Surrogate-model predictions

formula, space group, case, functional, remark, result
cubic Y2O3, Ia-3, W at the Y position neighboring interstitial vanadium, ML-predicted hybrid DFT (HSE06), -, "association energy for n-type limit, EF = Ec (isolated defects minus complex) 1.66 eV"
θ-Al2O3, -, complex of La replacing an Al atom and a Ta_Al substitution, ML-predicted HSE06, shallow levels aren't counted, +2/+1 ionization level above the VBM 4.07 eV
fluorite CeO2, -, magnesium on the cerium site paired with substitutional scandium on the cerium sublattice, ML-HSE06, shallow levels aren't counted, transition level below conduction band (0/-1) 2.46 eV
β-Si3N4, P63/m, Ag on Si's site next to Mg on Si's site, ML-predicted HSE06, -, fixed-charge binding energy for Ag_Si(+1) + Mg_Si(0) → Ag_Si–Mg_Si(+1) 1.19 eV
4H-SiC, -, Cl interstitial adjacent to the Ni_C substitutional defect, ML-estimated HSE06, -, pair binding energy at total charge 0 1.64 eV
alpha-quartz SiO2, P3221, P_Si substitutional defect adjacent to Si substituting for O, surrogate HSE06, shallow levels aren't counted, location of ε(0/-1) above the valence band edge 4.68 eV
ZrSiO4, I41/amd, "diffusing Sn interstitials, q = 0, zircon-type", estimated r2SCAN, -, kinetic barrier to long-range diffusion 0.38 eV
Ge, -, "interstitially diffusing Cr in the 0 charge state, diamond-cubic", surrogate r2SCAN, -, diffusion barrier 0.4 eV